a-HfO<sub>2</sub>–crystalline YZrN<sub>2</sub> interface, with 4.5 interfacial O atoms per nm² by ML-DFT-r2SCAN (remark: a learned potential made the glass) => unrelaxed work of separation 4.68 J/m²
a-HfO<sub>2</sub>–PbPd interface, with 2 interfacial O atoms per nm² by ML-DFT-r2SCAN (remark: a learned potential made the glass) => unrelaxed work of separation 1.47 J/m²
a-Al<sub>2</sub>O<sub>3</sub>–crystalline Ta<sub>3</sub>RhN<sub>4</sub> interface by ML-DFT-r2SCAN (remark: a learned potential made the glass) => unrelaxed work of separation 1.15 J/m²
a-ZrO<sub>2</sub>–Mg<sub>3</sub>Mo interface by ML-DFT-r2SCAN (remark: a learned potential made the glass) => unrelaxed work of separation 2.02 J/m²
a-ZrO<sub>2</sub>–Rh<sub>3</sub>Ti interface, with 4.5 interfacial O atoms per nm² by ML-DFT-r2SCAN (remark: a learned potential made the glass) => unrelaxed work of separation 3.61 J/m²
a-SiO<sub>2</sub>–Hf<sub>3</sub>Sb interface by ML-DFT-r2SCAN (remark: a learned potential made the glass) => unrelaxed work of separation 1.18 J/m²
a-Al<sub>2</sub>O<sub>3</sub>–crystalline MoWN<sub>2</sub> interface, with 2 interfacial O atoms per nm² by ML-DFT-r2SCAN (remark: a learned potential made the glass) => unrelaxed work of separation 2.60 J/m²
a-HfO<sub>2</sub>–Au<sub>3</sub>Hf interface, with 2 interfacial O atoms per nm² by ML-DFT-r2SCAN (remark: a learned potential made the glass) => unrelaxed work of separation 3.42 J/m²
a-ZrO<sub>2</sub>–IrMg interface by ML-DFT-r2SCAN (remark: a learned potential made the glass) => unrelaxed work of separation 2.78 J/m²
HfMo on amorphous ZrO2 by ML-DFT-r2SCAN (remark: a learned potential made the glass) => unrelaxed work of separation 4.00 J/m²
crystalline MgNbN2 on amorphous ZrO2 with 2 O/nm² between them by ML-DFT-r2SCAN (remark: a learned potential made the glass) => unrelaxed work of separation 4.03 J/m²
a-HfO<sub>2</sub>–W<sub>3</sub>Y interface by ML-DFT-r2SCAN (remark: a learned potential made the glass) => unrelaxed work of separation 3.24 J/m²